- Pb₃Ir/a-Al₂O₃ stack: ML-DFT-r2SCAN (remark: a learned potential made the glass) unrelaxed Wad 0.24 J m-2
- Ba in the Pd matrix (T = 650 K): ML-DFT-r2SCAN free energy of solute segregation to grain boundaries -1.42 eV
- Ba2AuZnN (P21/m), (30-2) surface: ML-DFT-r2SCAN work function φ 2.39 eV
- monoclinic Lu₃CoSi₃ (C2/m, no. 12), Co and Si on each other's sites, charge: 0: ML-DFT-r2SCAN formation energy of a pair of neighbouring anti-site defects 1.95 eV
- cubic CuAlCr₄Se₈ (F-43m, no. 216): ML-DFT-r2SCAN (remark: without LO-TO splitting) highest optical phonon frequency at Γ 339 cm-1
- F-43m ZnSe(111)B on I4/mcm SrS2(100): ML-r2SCAN+rVV10 with HSE06 band edges valence band offset (ZnSe relative to SrS₂) -0.66 eV
- cubic Na₂HgPb (F-43m, no. 216): ML-DFT-r2SCAN plasma frequency ωp 2.59 eV
- orthorhombic BaZnSi₂ (Pnma, no. 62): ML-r2SCAN+rVV10 bulk modulus 61 GPa